# Learned estimates of DFT results (not simulated directly)

With ML-r2SCAN meta-GGA, we obtain for Sc2Bi4C3S3 in C2/c, #15 a bulk modulus (K) of 44 GPa.
With ML-r2SCAN meta-GGA, we obtain for Zr3Al2 in C2/m a bulk modulus (K) of 107 GPa.
Calculations on V4GaCuRh4O16 in P1 with ML-r2SCAN+U yield a bulk modulus (K) of 196 GPa.
Calculations on Ba3Sr3AgIn2 in P-62m with ML-r2SCAN meta-GGA yield a bulk modulus (K) of 20 GPa.
Calculations on CaSb4O8 in Cm, #8 with ML-r2SCAN meta-GGA yield a bulk modulus (K) of 47 GPa.
Calculations on Hg2Cu3Pd2 in Cmmm, #65 with ML-r2SCAN meta-GGA yield a bulk modulus (K) of 127 GPa.
With ML-r2SCAN+rVV10, we obtain for MgHfBi2 in P4/mmm a bulk modulus (K) of 64 GPa.
With ML-r2SCAN meta-GGA, we obtain for Ga4Ta5 in I4/mmm, #139 a bulk modulus (K) of 184 GPa.